ML-r2SCAN meta-GGA gives Au₃Pd/a-Al₂O₃, interfacial oxygen 2 nm⁻² (remark: a learned potential made the glass) a W_sep (unrelaxed) of 1.55 J m⁻². ML-r2SCAN meta-GGA gives amorphous SiO₂/HfO₂ with a mixed-oxide dipole layer (75% Li, 25% Y) (remark: a learned potential made the glass; this method failed a lab check; the HfO2 is largely crystalline) a Vth shift of -0.757 V. ML-r2SCAN with HSE06's shift gives amorphous Hf67Ba33 oxide (remark: a learned potential made the glass; this method failed a lab check) a predicted Tauc bandgap Eg of 5.41 eV. ML-r2SCAN+rVV10 with HSE06 band edges gives P21/c MoO2(10-1) on F-43m ZnS(111)A (remark: this method failed a lab check) an n-type SBH of 2.15 eV.